Estimated by a model fitted to DFT

When the 1NN complex of the P-on-Hf substitution with one Si atom in place of a host Hf atom in polar orthorhombic HfO2 [Pca21] is calculated with ML-HSE06 (remark: shallow levels aren't counted), the E(-3/-5) − E_VBM is 5.41 eV.